Estimated by a model fitted to DFT

## HfO2 [Pca21], As on O's site next to interstitial Cu
surrogate hybrid DFT (HSE06) results
remark: shallow levels aren't counted
(5+/6+) CTL above the VBM: 1.34 eV

## SiC [F$\bar{4}$3m], interstitial Ca diffusion, 3C, charge state +2
ML-estimated DFT (r2SCAN) results
migration barrier: 2.26 eV